Surrogate-model predictions

ML-r2SCAN gives a neutral O vacancy in Ni3(GaO3)2 (space group Pnnm) (O-rich) a formation energy of 4.49 eV.

ML-r2SCAN+rVV10 predicts that a neutral vacancy on the Ag sublattice (VAg) in Ba2AgAsS (space group No. 194) (Ag-rich) has a formation energy of 0.37 eV.